Machine-learning estimates, not calculations

Compound, Symmetry, System, Functional, Remark, Result
cubic BN, -, nearest-neighbour pair of the Y_B substitutional defect and the B vacancy, ML-HSE06, shallow levels aren't counted, ε(-2/-3) measured down from the conduction band edge 1.84 eV
HfO2, Pca21, Ca on Hf's site next to Lu on Hf's site, ML-predicted HSE06, shallow levels aren't counted, +2/+1 thermodynamic level below the CBM 5.73 eV
hexagonal La2O3, -, one In atom in place of a host La atom adjacent to the Li_i defect, ML-HSE06, shallow levels aren't counted, +1/-1 thermodynamic level below the CBM 0.79 eV
θ-Al2O3, -, tin at an aluminum site paired with a nitrogen interstitial, ML-estimated HSE06, shallow levels aren't counted, distance of the +2/+1 level below the conduction band 5.01 eV